# Estimates from a network trained on simulations for materials that may not exist (not simulated directly)

* Ac<sub>6</sub>O<sub>10</sub>Si<sub>3</sub>Te<sub>5</sub> (space group P-1), interstitial silicon, in the growth that favours it most: ML-r2SCAN with HSE06 band edges (remark: further charges may be stable) defect formation energy with E<sub>F</sub> halfway between the VBM and CBM 4.48 eV